Values estimated by a neural network for known or invented materials (not calculations):

formula	symmetry	system	functional	specific surface energy [J m⁻²]
Be2In2Al2SeS7	P1	(1-11) surface	ML-r²SCAN+rVV10	0.75
monoclinic CaBeI4 (11-1)	No. 14	-	ML-r²SCAN+rVV10	0.18
orthorhombic Rb2HgCd2Te4 (130)	No. 72	-	ML-r²SCAN+rVV10	0.31
rhombohedral scandium orthoborate (10-14)	No. 167	-	ML-DFT (r2SCAN)	0.98
tetragonal Zr2TaGe2 (201)	No. 127	-	ML-DFT (r2SCAN)	2.00
monoclinic C5H5N5O5 (131)	No. 15	-	ML-r²SCAN+rVV10	0.20
cubic Al4P3N (100)	No. 215	-	ML-DFT (r2SCAN)	1.47
tetragonal BaLaGe (100)	No. 129	-	ML-DFT (r2SCAN)	0.60
rhombohedral Sr2GaAsO6 (10-14)	No. 148	-	ML-DFT (r2SCAN)	1.16
tetragonal Zr2CuSe3 (100)	No. 115	-	ML-DFT (r2SCAN)	0.65
NaTlSc3Te6	C2	(51-1) surface	ML-DFT (PBEsol)	0.33
orthorhombic RaHg2O3 (100)	No. 59	-	ML-r²SCAN+rVV10	0.56